## amorphous Si63Al24Ba13 oxynitride with 29% N
ML-r2SCAN results
remark: a learned potential made the glass
ε(0): 7.8

## melt-quenched amorphous Ba0.65N0.35 (1.892 g/cm3)
ML-r2SCAN results
remark: a learned potential made the glass
ε(0): 17.5

## amorphous P51Si49 oxynitride with 44% N
ML-r2SCAN results
remark: a learned potential made the glass
ε(0): 5.91

## melt-quenched amorphous Ta0.5Zr0.3Ti0.2O2.25
ML-r2SCAN results
remark: a learned potential made the glass
ε(0): 21.6

## amorphous Al81Mo19 oxide
ML-r2SCAN results
remark: a learned potential made the glass
ε(0): 10.1

## melt-quenched amorphous S-B (30 at.% B, balance S)
ML-r2SCAN results
remark: a learned potential made the glass
ε(0): 5.08

## amorphous Si75Al25 oxynitride with 65% N
ML-r2SCAN results
remark: a learned potential made the glass
ε(0): 7.9

## amorphous Ge25Te33S42
ML-r2SCAN results
remark: a learned potential made the glass
ε(0): 11.8